Output of a DFT surrogate for known or invented materials

GeH16Pb3N4Cl12 [P-1] / ML-r²SCAN+rVV10 / electron band mass 1.02 m_0
AcBeGeH [P3m1] / ML-r2SCAN meta-GGA / electron band mass 0.39 m_0
BaCa2Gd4Ag2Se10 [Cc] / ML-r²SCAN+rVV10 / electron band mass 1.13 m_0
Na3I2Cl [Immm] / ML-r²SCAN+rVV10 / electron band mass 0.33 m_0
NbS2Br2 [P-1] / ML-r²SCAN+rVV10 / electron band mass 1.67 m_0
CsCa4As3 [P4/mmm] / ML-r²SCAN+rVV10 / electron band mass 0.61 m_0
cesium lanthanum double tungstate [P-3m1] / ML-r2SCAN meta-GGA / electron band mass 1.55 m_0
CuCdAlSe3 [C2221] / ML-r²SCAN+rVV10 / electron band mass 0.150 m_0
FrBa2SnS4Cl [I4/mcm] / ML-r²SCAN+rVV10 / electron band mass 0.57 m_0
NaTaN2 [Fd-3m] / ML-r2SCAN meta-GGA / electron band mass 0.36 m_0
PbSn3O8 [C222] / ML-r2SCAN meta-GGA / electron band mass 0.245 m_0
CaTiO3 [P4mm] / ML-r2SCAN meta-GGA / electron band mass 0.72 m_0